Estimated by a model fitted to DFT

Compound & Functional & Remark & Result \\
\hline
Fd-3m TiW(100) [bcc (100)] on I4/mcm Ta2Si(211) & ML-r²SCAN+rVV10 & - & work of separation per unit area 4.24 J m-2 \\
P-3m1 Ta2C(0001) on I4/mcm Ta2Si(101) & ML-r²SCAN+rVV10 & - & work of separation per unit area 4.82 J m-2 \\
Nb3Au(110) [Pm-3n]/ZrMo2(110) [Fd-3m] & ML-r²SCAN+rVV10 & - & work of separation per unit area 5.6 J m-2 \\
BiOI(001) [P4/nmm]/MgS(100) [Fm-3m] & ML-r²SCAN+rVV10 & - & work of separation per unit area 0.23 J m-2 \\
ScTaO4(010) [P2/c]/BeSe(110) [F-43m] & ML-r²SCAN+rVV10 & - & work of separation per unit area 0.9 J m-2 \\
NbP(101) [I4_1md]/TaRu(101) [P4/mmm] & ML-r²SCAN+rVV10 & - & work of separation per unit area 4.02 J m-2 \\
Mo2C(010) [Pbcn]/HfW2(111) [Fd-3m] & ML-r²SCAN+rVV10 & - & work of separation per unit area 5.52 J m-2 \\
ZnSnP2(110) [I-42d]/TiCoSb(110) [F-43m] & ML-r²SCAN+rVV10 & - & work of separation per unit area 2.57 J m-2 \\
Cu3Au(111) [Pm-3m]/InSb(111)A [F-43m] & ML-r²SCAN+rVV10 & this method failed a lab check: work of separation & work of separation per unit area 1.43 J m-2 \\
Fm-3m AcH2(111) on Pm-3m NiAl(111) & ML-r²SCAN+rVV10 & - & work of separation per unit area 2.91 J m-2 \\
GaSb(110) [F-43m]/MgSiAs2(100) [I-42d] & ML-r²SCAN+rVV10 & - & work of separation per unit area 0.87 J m-2 \\
NaO(10-10) [P-62m]/LaYO3(001) [Pnma] & ML-r²SCAN+rVV10 & - & work of separation per unit area 1.88 J m-2 \\
W(110) on Co2Si-type Ni2Si(101) & ML-r²SCAN+rVV10 & this method has passed no lab check, and failed one on pairs that react & interface separation energy 4.84 J m-2 \\
PdCu3(100) [Pm-3m]/CoS2(100) [Pa-3] & ML-r²SCAN+rVV10 & - & work of separation per unit area 2.09 J m-2 \\
KLuS2(10-14) [R-3m]/BaHfN2(001) [P4/nmm] & ML-r²SCAN+rVV10 & - & work of separation per unit area 1.04 J m-2 \\
Ir3Si4(100) [Pnma]/BaSiN2(010) [Cmce] & ML-r²SCAN+rVV10 & this method failed a lab check: work of separation & work of separation per unit area 0.65 J m-2 \\